compound	symmetry	case	method	result
Mg3Ga2FeF15	C222, No. 21	at 300 K	ML-DFT-r2SCAN	isotopically pure lattice thermal conductivity 5 W m⁻¹ K⁻¹
Sn4TeS9	Cm	at 300 K	ML-r2SCAN+rVV10	isotopically pure lattice thermal conductivity 2.1 W m⁻¹ K⁻¹
K2Sb4O11	R-3c, No. 167	-	ML-DFT-r2SCAN	Tr(κL)/3 of the isotopically pure material at 300 K (BTE, r2SCAN functional) 2.4 W m⁻¹ K⁻¹
Cu4HfS4	I-42m, No. 121	at 300 K	ML-DFT-r2SCAN	isotopically pure lattice thermal conductivity 2.1 W m⁻¹ K⁻¹
Ba2YTlO5	Ima2, No. 46	at 300 K	ML-DFT-r2SCAN	isotopically pure lattice thermal conductivity 1.8 W m⁻¹ K⁻¹
BiCu2SbS4	Cm, No. 8	temperature: 300	ML-DFT-r2SCAN	Tr(κL)/3 of the isotopically pure material at 300 K (BTE, r2SCAN functional) 1.3 W m⁻¹ K⁻¹
La7Hf6TaO25	I4_1/a, No. 88	at 300 K	ML-DFT-r2SCAN	isotopically pure lattice thermal conductivity 2.5 W m⁻¹ K⁻¹
Mg8Cd2In3Au3S16	I-4c2, No. 120	-	ML-r2SCAN+rVV10	Tr(κL)/3 of the isotopically pure material at 300 K (BTE, r2SCAN functional) 0.7 W m⁻¹ K⁻¹
BaAl2O4	Pnma, No. 62	at 300 K	ML-r2SCAN+U	isotopically pure lattice thermal conductivity 6 W m⁻¹ K⁻¹
NaNiVF7	Imma	at 300 K	ML-r2SCAN+U	isotopically pure lattice thermal conductivity 1.7 W m⁻¹ K⁻¹
BaBi2TeSe5	P6_3mc, No. 186	at 300 K	ML-DFT-r2SCAN	isotopically pure lattice thermal conductivity 0.6 W m⁻¹ K⁻¹
CdMnTeO6	P-31c	at 300 K	ML-r2SCAN+U	isotopically pure lattice thermal conductivity 10 W m⁻¹ K⁻¹